Surrogate-model predictions

Compound & Symmetry & System & Method & Result \\
\hline
zinc-blende InP & F-43m & La_In-Na_i pair & surrogate HSE06 & stabilization energy of the pair in La_In(0) + Na_i(+1) → La_In–Na_i(+1) 0.08 eV \\
wurtzite GaN & P63mc & S on N's site next to Y on Ga's site & estimated HSE06 & binding energy (positive if they attract) (S_N(+1) + Y_Ga(0) → S_N–Y_Ga(+1)) -0.15 eV \\
Hf0.5Zr0.5O2 in hafnia's polar orthorhombic form, with Hf and Zr in alternate (001) planes & - & Al at a site normally held by Hf and a vacancy on the Zr sublattice side by side & ML-HSE06 & binding energy of the neutral pair 1.06 eV \\
argutite (GeO2) & - & interstitial O atom in the first coordination shell of one Mn atom in an interstitial position & ML-predicted HSE06 & binding energy (positive if they attract) (Fermi level at the valence band's top) -0.42 eV \\
monoclinic HfO2 & - & F on O's site next to La on Hf's site & surrogate HSE06 & complex binding energy with E_F at mid-gap 0.56 eV \\
diamond-cubic Ge & Fd-3m & N on Ge's site next to interstitial vanadium (V, which isn't a vacancy) & ML-predicted DFT-HSE06 & binding energy (positive if they attract) (between neutral defects) 2.12 eV \\
anatase TiO2 & - & Te_O-Ni_i pair & ML-HSE06 & charge-conserving binding energy for Te_O(0) + Ni_i(0) → Te_O–Ni_i(0) 0.31 eV \\
silicon & - & P_Si-Cr_i pair & surrogate HSE06 & binding energy with pair and constituents neutral 0.16 eV \\
sapphire (Al2O3) & - & Be_Al-Hf_Al pair & surrogate HSE06 & pair binding energy (Be_Al(-1) + Hf_Al(+1) → Be_Al–Hf_Al(0)) 0.83 eV \\
monoclinic ZrO2 & - & W_Zr-Li_i complex & ML-estimated HSE06 & energy gain upon W_Zr(-1) + Li_i(0) → W_Zr–Li_i(-1) 0.57 eV \\
β-Ga2O3 & - & first-neighbour pair formed by the Si-on-Ga substitution and a single Si atom replacing Ga & estimated HSE06 & pair binding energy (Si_Ga(+1) + Si_Ga(+1) → Si_Ga–Si_Ga(+2)) -0.3 eV \\
C & Fd-3m & Au_C-Bi_C complex & ML-HSE06 & pair binding energy at total charge +1 3.03 eV \\
ZnTe & F-43m & Ni at an interstitial site and Cl on the Te sublattice on neighbouring sites & surrogate HSE06 & binding energy for all-neutral constituents 0.42 eV \\
MgO & Fm-3m & one Be atom in an interstitial position as a nearest neighbour of an interstitial Fe atom & surrogate HSE06 & binding energy for E_F pinned at the conduction band's bottom 0.65 eV \\
wurtzite AlN & - & complex of Fe at an interstitial site and the N interstitial at nearest-neighbour separation & ML-HSE06 & neutral-state association energy 2.52 eV \\
4H-SiC & - & complex of an arsenic atom occupying a silicon site and a nickel atom at an interstitial site & estimated HSE06 & binding energy (positive if they attract) (Fermi level at mid-gap) 0.09 eV \\